Estimated by a model fitted to DFT

estimated HSE06 run on 3C-SiC, Al at a Si site paired with a La_Si substitution (remark: shallow levels aren't counted) finished: +1/0 thermodynamic level (from VBM) = 0.12 eV
surrogate HSE06 run on α-quartz SiO2, single Si vacancy as a nearest neighbour of substitutional N on the O site (remark: shallow levels aren't counted) finished: -3/-5 level, VBM-referenced = 7.15 eV
ML-predicted HSE06 run on monoclinic HfO2 [P21/c], Ni interstitial and substitutional S on the O site side by side (remark: shallow levels aren't counted) finished: energy of the +2/+1 transition above the valence band top = 2.42 eV
ML-predicted HSE run on θ-aluminum(III) oxide [C2/m], pair made of a Nb atom occupying an Al lattice site and an interstitial vanadium atom (remark: shallow levels aren't counted) finished: (0/-) acceptor level above the valence band = 5.9 eV